AgBiScTe7Th2Y (P2_1/c) / ML-r2SCAN+rVV10 / shear modulus of elasticity: 23.5 GPa
AgAs4Sr2Zn3 (P3m1) / ML-r²SCAN / shear modulus of elasticity: 28.2 GPa
Bi3Mo2O12Tl (C2/c) / ML-r²SCAN / shear modulus of elasticity: 32.5 GPa
Ba2Ge2Nb8O27Pb (P2/c) / ML-r²SCAN / shear modulus of elasticity: 61 GPa